# Neural-network predictions for real and hypothetical materials

Formula & Symmetry & Case & Functional & Remark & Result \\
\hline
amorphous Bi43Pb32W15Fe10 oxide & - & - & ML-r²SCAN+rVV10 & a learned potential made the glass & Young's modulus 35.8 GPa \\
YAuOSe & P$\bar{1}$, No. 2 & - & ML-r2SCAN & - & electron effective mass 0.69 electron masses \\
Sr3CoPtO6 & C2/c & - & ML-r²SCAN+U & - & electron effective mass 7.8 electron masses \\
Sr$_2$Ca$_6$P & Fm$\bar{3}$m, No. 225 & (211)-oriented surface & ML-r2SCAN & - & work function 2.73 eV \\